{"compound": "non-crystalline Zr0.8Ta0.13Ti0.07O2.065", "method": "ML-r2SCAN with HSE06's shift", "remark": "a learned potential made the glass; this method failed a lab check", "predicted Eg (Tauc) [eV]": 4.64}
{"compound": "amorphous P25Se64S11", "method": "ML-r2SCAN with HSE06's shift", "remark": "a learned potential made the glass; this method failed a lab check", "predicted Eg (Tauc) [eV]": 1.72}
{"compound": "non-crystalline AlSiYOxNy (Al:Si:Y = 68:25:7, O:N = 50:50)", "method": "ML-r2SCAN with HSE06's shift", "remark": "a learned potential made the glass; this method failed a lab check", "predicted Eg (Tauc) [eV]": 4.61}
{"compound": "non-crystalline Ge0.22Si0.17Te0.55Se0.06", "method": "ML-r2SCAN with HSE06's shift", "remark": "a learned potential made the glass; this method failed a lab check", "predicted Eg (Tauc) [eV]": 0.79}
{"compound": "non-crystalline Si0.4Ca0.38Al0.22O1.51", "method": "ML-r2SCAN with HSE06's shift", "remark": "a learned potential made the glass; this method failed a lab check", "predicted Eg (Tauc) [eV]": 6.25}
{"compound": "non-crystalline Ge0.2Sb0.41Se0.39", "method": "ML-r2SCAN with HSE06's shift", "remark": "a learned potential made the glass; this method failed a lab check", "predicted Eg (Tauc) [eV]": 0.56}
{"compound": "non-crystalline Si0.25Sb0.44Te0.31", "method": "ML-r2SCAN with HSE06's shift", "remark": "a learned potential made the glass; this method failed a lab check", "predicted Eg (Tauc) [eV]": 0.46}
{"compound": "non-crystalline Te0.09Se0.91", "method": "ML-r2SCAN with HSE06's shift", "remark": "a learned potential made the glass; this method failed a lab check", "predicted Eg (Tauc) [eV]": 1.27}
{"compound": "non-crystalline Ti0.63Y0.21P0.16O1.975", "method": "ML-r2SCAN with HSE06's shift", "remark": "a learned potential made the glass; this method failed a lab check", "predicted Eg (Tauc) [eV]": 4.22}
{"compound": "non-crystalline SiHfOxNy (Si:Hf = 76:24, O:N = 89:11)", "method": "ML-r2SCAN with HSE06's shift", "remark": "a learned potential made the glass; this method failed a lab check", "predicted Eg (Tauc) [eV]": 5.32}
{"compound": "non-crystalline Pb0.41Al0.4Ta0.19O1.485", "method": "ML-r2SCAN with HSE06's shift", "remark": "a learned potential made the glass; this method failed a lab check", "predicted Eg (Tauc) [eV]": 3.73}
{"compound": "non-crystalline SiMgOxNy (Si:Mg = 56:44, O:N = 44:56)", "method": "ML-r2SCAN with HSE06's shift", "remark": "a learned potential made the glass; this method failed a lab check", "predicted Eg (Tauc) [eV]": 4.66}
{"compound": "amorphous Ge54Ti34Si12 oxide", "method": "ML-r2SCAN with HSE06's shift", "remark": "a learned potential made the glass; this method failed a lab check", "predicted Eg (Tauc) [eV]": 4.72}
{"compound": "non-crystalline Zr0.73Bi0.27O1.865", "method": "ML-r2SCAN with HSE06's shift", "remark": "a learned potential made the glass; this method failed a lab check", "predicted Eg (Tauc) [eV]": 4.00}
{"compound": "amorphous Ti64Al36 oxynitride with 50% N", "method": "ML-r2SCAN with HSE06's shift", "remark": "a learned potential made the glass; this method failed a lab check", "predicted Eg (Tauc) [eV]": 3.11}
{"compound": "non-crystalline Hf0.46Al0.42Ti0.07Si0.05O1.79", "method": "ML-r2SCAN with HSE06's shift", "remark": "a learned potential made the glass; this method failed a lab check", "predicted Eg (Tauc) [eV]": 4.41}